A machine-learned model estimated all of the following values to approximate the stated functional; they are not calculations or measurements. Some random noise has been added.

Q: What is the ML-predicted HSE06 interstitial trapping energy for the vacancy-centred GeV cluster in silicon with one Ag atom in an interstitial position attached (remark: all defects neutral)? A: 4.43 eV.
The ML-predicted r2SCAN value of the segregation energy (final minus initial energy as the dopant leaves the semiconductor interior for the best interface site) for a single B interstitial at the boundary between Si(111) and a film of HfRh (remark: an idealized interface) is -2.6 eV.
In ML-predicted r2SCAN, the relaxed separation energy per unit area associated with the Os(0001)/Pd2Si(11-21) (Fe2P structure) interface with 13.2 atoms/nm² of H (remark: not checked against measurements) is 1.3 J/m2.
The ML-predicted r2SCAN+rVV10 value of the relaxed work of separation (impurity left on the energetically preferred surface) for a layer of Cu(111) on a substrate of NiGe(111) (MnP structure) with O at a dose of 3.7e14 cm^-2 sandwiched between them (remark: this method has passed no lab check, and failed one on pairs that react) is about 1.9 J/m².
What does ML-predicted r2SCAN give for the segregation energy (minimum dopant energy over interface sites minus its energy within the semiconductor) of the S interstitial sitting between the Hf5Si3 (Mn5Si3 type) film and the Ge(001) surface (remark: an idealized interface)? -2.1 eV.
Here the segregation energy (final minus initial energy as the dopant leaves the semiconductor interior for the best interface site) for an interstitial F atom at the interface between NbGe2 and Ge(110) (remark: an idealized interface) is given by ML-predicted r2SCAN as -1.1 eV.
Density functional theory with ML-predicted HSE06 puts the complex binding energy (sum of the two neutral formation energies minus that of the neutral pair) for a complex of a single Au atom replacing La and the C_i defect at nearest-neighbour separation in LaAlO3 at 3.82 eV.
Question: For Ag at an interstitial site immediately neighbouring a single vanadium interstitial in silicon, what is the pairing energy (isolated neutral defects minus neutral pair, positive if bound) in ML-predicted HSE06? Answer: 0.9 eV.
